Machine-learning estimates, not calculations

- zinc-blende BN, vacancy–Cu defect pair (V_B–Cuᵢ): ML-predicted DFT-HSE06 (remark: shallow levels aren't counted) transition level above valence band (0/-1) 2.23 eV
- SrTiO3 (I4/mcm), N migration by the interstitial mechanism, tetragonal, charge +5: ML-estimated DFT-HSE06 migration barrier 1.85 eV